A fitted model's guesses:

When TiN(001) in contact with WO2(111) (tugarinovite structure) is calculated with ML-r2SCAN+rVV10 (remark: this method failed a lab check), the work of interfacial separation per unit area is 1.7 J/m2. We ran an ML model of a dielectric-dependent hybrid with spin–orbit coupling on the K0.5Na0.5Ta0.75Nb0.25O3/LaAl0.75Sc0.25O3 heterojunction, pseudomorphic on AgSbO3(001) (remark: this method failed a lab check) and found that its band offset CBM(LaAl0.75Sc0.25O3) − CBM(K0.5Na0.5Ta0.75Nb0.25O3) is 2.5 eV. We ran ML-r²SCAN on Ac2Ti3O9 (space group P-3m1) (remark: without LO-TO splitting) and found that its top zone-centre optical mode is 802 cm^-1. When TcSi3 (space group Cmce, No. 64) is calculated with ML-r²SCAN, the Drude plasma energy ħΩ_p is 2.6 eV. We ran ML-r²SCAN on BeNi2Si2 (space group P3m1, No. 156) and found that its modulus of elasticity in shear is 101 GPa. When B5In6 (space group I-43m) is calculated with ML-r²SCAN, the bulk modulus B0 is 78 GPa. When the Fd-3m Ge(100)/I-43d Sc4C3(100) interface is calculated with ML-r2SCAN+rVV10 with HSE06 band edges, the band offset VBM(Ge) − VBM(Sc4C3) is 0.1 eV. When CuF4·3H2O (space group P21/c, No. 14) is calculated with ML-r2SCAN+rVV10, the bulk modulus B0 is 33 GPa. We ran ML-r2SCAN+rVV10 on amorphous Y0.43In0.35Hf0.22O1.232N0.252 (remark: a learned potential made the glass) and found that its tensile modulus is 113 GPa. When amorphous Al5C85N10 (mass density 3.162 g cm⁻³) is calculated with ML-r2SCAN+rVV10 (remark: a learned potential made the glass), the energy of formation is 0.5 eV/atom. We ran ML-HSE06 on a learned potential's paths on H diffusion via vacancies in Y7H2O7F5 (space group C2/m, No. 12) (ion charge: 1, path: the easiest) and found that its migration barrier Em is 1.1 eV. When ordered Mg0.2Zn0.8O (space group I4/m, No. 87) is calculated with ML-r²SCAN, the effective mass of electrons is 0.26 m₀.